Surrogate-model predictions for known or invented materials (not first-principles results).

Compound	Space group	Method	Result
BaFeNiP2	I-4m2, tetragonal	ML-r2SCAN	net magnetic moment μ 0.000 μB per atom
SrPb4Y3Te8	R-3m, rhombohedral	ML-r2SCAN+rVV10	electronic density of states at the Fermi level N(E_F) 0.261 per eV per atom
Ba3Rh2Sn4	C2/m, monoclinic	ML-r2SCAN	Poisson's ratio 0.301
Be2Cu2GaF11	P32, trigonal	ML-r2SCAN	Debye temperature 403 K